# Values estimated by a neural network for possibly hypothetical materials (not first-principles results)

ML-r2SCAN gives ordered LaGa3.5Al0.5 (P-4m2, No. 115) a lowest bulk plasmon energy of 13.4 eV.
ML-r2SCAN gives PdZr2S4 (Cm, No. 8) (T = 300 K) a heat-capacity-weighted anharmonic phonon linewidth as a percentage of frequency of 1.88.
ML-r2SCAN+rVV10 gives Cd4OSeS2 (I-42m, No. 121) (T = 300 K) a thermal diffusivity of the lattice of 2.89 mm²/s.
ML-r2SCAN shifted to the HSE06 gap gives Ti2As2O7 (C2/c, No. 15) an E_onset (direct absorption, α = 10/μm) of 4.25 eV.
ML-r2SCAN shifted to the HSE06 gap predicts that RbSrBiO4 (P2/m, No. 10) has a refractive index at a wavelength of 589 nm of 2.01.
ML-r2SCAN gives Sc3RhGaAl2Sn2 (Amm2, No. 38) a single-crystal elastic constant C12 of 63 GPa.
ML-r2SCAN gives Zr5Ni (P-62m) an absorptive part ε2 of the complex permittivity for 633 nm light of 25.5.
ML-r2SCAN predicts that La3Sc2Co (P4/mmm, No. 123) has a single-crystal elastic constant C66 of 23.7 GPa.
ML-r2SCAN+rVV10 gives GdHg2Sn (P4/mmm) a single-crystal elastic constant C13 of 49 GPa.
ML-r2SCAN gives NbCuSn (Pnma, No. 62) a compressional wave velocity of 5.11 km s⁻¹.
ML-r2SCAN gives NbNi2Ge3Mo3 (Pnma, No. 62) an unscreened Drude ħω_p of 2.38 eV.
ML-r2SCAN+rVV10 and r2SCAN gives Rb2SiO3 (rubidium silicate) (P2_1/c, No. 14) an Eb (hole polaron) of 378 meV.